Surrogate-model predictions for known or invented materials (not simulated directly).

ML-r²SCAN run on monoclinic BaZn15S16 (space group Pm) finished: r2SCAN band gap before spin-orbit correction = 2.5 eV
ML-r²SCAN run on BaLaAuSi3 (space group Fmmm) finished: elastic modulus c66 = 47 GPa
ML-r²SCAN run on monoclinic La8Y4Al9B3 (space group C2/m) finished: Poisson ratio (ν) = 0.25
ML-r²SCAN run on tetragonal Hf4NiRh (space group I422) finished: ratio of absorption cross-section to particle volume for a small sphere suspended in water at wavelengths of 700 to 1350 nm = 4.2 μm²/μm³
ML-r²SCAN run on orthorhombic Hf3Pt4Bi4 (space group Iba2), calculated at 300 K finished: κL along c = 5 W/(m K)
ML-r²SCAN+rVV10 run on triclinic SrIr2F12 (space group P-1) finished: dE_g/dP = -15 meV/GPa
ML-r²SCAN+rVV10 run on a-C55H45 (ρ = 2.014 g/cm³) (remark: a learned potential made the glass; the potential biases the coordination) finished: mean coordination number = 4
ML-r²SCAN+rVV10 run on a-Ge29In16Si19Se36 (remark: a learned potential made the glass) finished: mean coordination number = 3